Rough figures, taken from calculations and perturbed at random

According to approximate HSE06, Ga-site Zn neighboring Ga-site Ca (Zn_Ga–Ca_Ga) in beta-gallium oxide (C2/m, No. 12) has a binding energy E_b (positive if bound) for (Ca_Ga-Zn_Ga)[-2] from Ca_Ga[-1] + Zn_Ga[-1] of 0.22 eV.
According to approximate HSE06, As on Si's site next to interstitial H in 4H-SiC (P63mc) has a binding energy E_b (positive if bound) for (As_Si-Hᵢ)[+2] from As_Si[+1] + Hᵢ[+1] of -0.42 eV.
At the approximate HSE06 level, the Ga self-interstitial neighboring Ga-site Sc (Gaᵢ–Sc_Ga) in gallium nitride (remark: Sc_Ga–Ga_i(+3) has rearranged away from the named sites) shows a binding energy E_b (positive if bound) for (Sc_Ga-Gaᵢ)[+3] from Sc_Ga[0] + Gaᵢ[+3] of 1.08 eV.
At the approximate HSE06 level, a vacancy of O next to a vacancy of O in HfO2 (Pca21) shows a binding energy E_b (positive if bound) for (V_O-V_O)[+1] from V_O[0] + V_O[+1] of 0.46 eV.